Machine-learning estimates, not calculations

| formula | functional | remark | work of separation [J/m²] |
|---|---|---|---|
| Mo3Si(100)/MgAg(100) | ML-estimated r²SCAN+rVV10 | - | 2.67 |
| P4/mmm PdHg(111) on R-3m RbTmS2(0001) | ML-estimated r²SCAN+rVV10 | this method failed a lab check: work of separation | 0.46 |
| Fm-3m Rh(100) on P4/mmm MnPt(110) | ML-estimated r²SCAN+rVV10 | - | 4.55 |
| TiW(110) [bcc (110)]/ZrMo2(110) | ML-estimated r²SCAN+rVV10 | - | 4.6 |
| NbP(001)/ZrSiS(001) | ML-estimated r²SCAN+rVV10 | - | 2.42 |
| TmAu(111)/Ge2Sb2Te5(0001) | ML-estimated r²SCAN+rVV10 | this method failed a lab check: work of separation | 2.08 |
| Ta2Si(112)/GaPO4(0001) | ML-estimated r²SCAN+rVV10 | this method failed a lab check: work of separation | 3.25 |
| Pa(110)/GaAs(100) | ML-estimated r²SCAN+rVV10 | this method failed a lab check: work of separation | 3.13 |
| Pm-3m YPd3(111) on Fm-3m Pd(111) | ML-estimated r²SCAN+rVV10 | - | 3.53 |
| IrO2(110)/Y4C5(110) | ML-estimated r²SCAN+rVV10 | - | 3.62 |
| Ir(111)/WC(10-11) | ML-estimated r²SCAN+rVV10 | - | 5.14 |
| ZrSe3(001)/Ca2Nb2O7(110) | ML-estimated r²SCAN+rVV10 | - | 0.28 |